Estimated by a model fitted to DFT

According to estimated r2SCAN, migration of interstitial B in HfO2 (P21/c) (monoclinic, charge +1) has a migration enthalpy of 1.45 eV.

At the surrogate HSE06 level, the interstitial Au atom with charge -1 in LiTaO3 (rhombohedral) shows an energy barrier for diffusion (excluding formation) of 1.18 eV.